Estimates, from a fitted model

For each compound: ML-estimated bulk modulus [GPa]; ML-estimated total thermal conductivity [W/(m K)]; ML-estimated fusion temperature [kelvin]; ML-estimated Debye temperature [K]
Sr5Cr6PbO16 142, 2.7, 1953, 465
SmIn5Fe (space group P4/mmm, tetragonal) 71, 27, 1166, 228
Al2Ca0.7Sr0.3O4 105, 3.2, 1950, 592
CeRh2P2 147, 5.1, 1766, 356
Sc0.4Pb0.3F3.6 19.8, 1.5, 482, 250
KLiY2F8 (space group Cmcm, orthorhombic) 63, 3.0, 1126, 375
Mg0.5Fe0.5O 153, 8.0, 2070, 622
Dy1.7Ho0.3O3 151, 5.6, 2570, 388